Surrogate-model predictions

Formula	Case	Method	Result
3C-SiC	nearest-neighbour pair of an extra Mn atom between lattice sites and substitutional O on the C site	ML-estimated HSE06	binding energy (positive if they attract) (between neutral defects) 1.64 eV
m-HfO2	Ni_i defect next to substitutional Ag on the Hf site	ML-estimated HSE06	binding energy (positive if they attract) (Ag_Hf(-3) + Ni_i(+2) → Ag_Hf–Ni_i(-1)) 2.48 eV